Estimated by a model fitted to DFT

ML-predicted r²SCAN+rVV10 predicts that Pnma NiGe(001) on P21/m Nb2Se3(10-1) has a W<sub>sep</sub> of 0.93 J/m². ML-predicted r²SCAN+rVV10 gives Pt (001) bonded to Al-terminated Ti<sub>2</sub>AlN (0001) (remark: this method has passed no lab check, and failed one on pairs that react) a W<sub>sep</sub> of 5.45 J/m². ML-predicted r²SCAN+rVV10 gives trigonal BaMg<sub>2</sub>As<sub>2</sub> (0001) on a rhombohedral Bi<sub>2</sub>Te<sub>3</sub> (0001) substrate a W<sub>sep</sub> of 0.55 J/m². ML-predicted r²SCAN+rVV10 predicts that hcp Lu (0001) on a cubic LaS (100) substrate has a W<sub>sep</sub> of 1.59 J/m². ML-predicted r²SCAN+rVV10 gives Fm-3m Pt(100) on P-1 HfZrO4(101) [baddeleyite (-101)] (remark: this method failed a lab check: work of separation) a W<sub>sep</sub> of 1.55 J/m². ML-predicted r²SCAN+rVV10 gives Pm-3m NdCd(110) on Imm2 Cu2SnTe3(010) a W<sub>sep</sub> of 1.43 J/m². ML-predicted r²SCAN+rVV10 predicts that cubic HfRu (111) on a hexagonal CdSe (0001)A substrate (remark: this method failed a lab check: work of separation) has a W<sub>sep</sub> of 2.19 J/m². ML-predicted r²SCAN+rVV10 gives antiperovskite Ti<sub>3</sub>InN (110) on a monoclinic HfSe<sub>3</sub> (10-1) substrate (remark: this method failed a lab check: work of separation) a W<sub>sep</sub> of 3.66 J/m².